* Rh(111) on Ti-ended Ti5Si3(0001) (Mn5Si3 structure): ML-r2SCAN+rVV10 (remark: this method failed a lab check) interfacial work of separation 5.13 J/m^2
* CuPd(110) on a TiB(210) (FeB type) substrate: ML-r2SCAN+rVV10 (remark: this method failed a lab check) interfacial work of separation 4.03 J/m^2